## IrSc/a-SiO2
ML-r2SCAN meta-GGA results
remark: a learned potential made the glass; this method failed a lab check
eWF: 3.50 eV

## Hf3In on amorphous ZrO2
ML-r2SCAN meta-GGA results
remark: a learned potential made the glass; this method failed a lab check
eWF: 3.71 eV